Rough figures, taken from calculations and perturbed at random

{"formula": "monoclinic HfO2", "sg": "P21/c", "case": "extra Li atom between lattice sites adjacent to the In-on-Hf substitution", "xc": "approximate HSE06", "binding energy (positive if they attract) (between neutral defects) [eV]": 4.9}